Neural-network predictions for materials that may not exist (not simulated directly)

| Formula | Symmetry | Case | Functional | Remark | Result |
|---|---|---|---|---|---|
| tetragonal MgF2 (100) with a β-Li3Sb (100) overlayer | - | - | ML-r²SCAN+rVV10 with HSE06 band edges | - | valence offset (film less substrate) 7.0 eV |
| (01-12) Ti2SeS3 surface | R-3m | - | ML-r²SCAN+rVV10 | - | work function 5.9 eV |
| Ta | Im-3m | Ta migration by the vacancy mechanism, path: the easiest | ML-r²SCAN on a learned potential's paths | - | migration barrier 0.8 eV |
| yttrium protactinium telluride YPaTe4 | R-3m | - | ML-r²SCAN+rVV10 | - | electron effective mass 5 m_e |
| amorphous As76La17Sn7 oxide | - | - | ML-r²SCAN+rVV10 | a learned potential made the glass | formation energy -1.9 eV/atom |
| silver zinc indium sulfide AgZn2InS4 | I-4 | point defect v_S^{×}, S-rich limit | ML-r2SCAN | - | formation energy 2.5 eV |
| a-Ge30Sb5Se35S30 | - | - | an ML model of a learned potential | - | density 3.6 g/cm³ |
| Ba(SCN)I | P21/m | - | ML-r²SCANh | without LO-TO splitting | highest zone-center phonon 2119 cm-1 |
| SrZnAs2O7 | P2_1/c | - | ML-r2SCAN | - | static dielectric constant 8 |
| rubidium tantalum oxide Rb3Ta5O14 | P-62m | temperature: 300 | ML-r2SCAN | - | mean lattice thermal conductivity with one isotope of each element at 300 K by the Boltzmann equation in r2SCAN 2.1 W/(m K) |
| Cd13In2Te7Se9 | P-1 | - | ML-HSE06 | - | predicted band gap 1.4 eV |
| amorphous Ba2La2O5 on Si | - | - | ML-r²SCAN with hybrid band edges | a learned potential made the glass; this method failed a lab check | electron barrier 1.1 eV |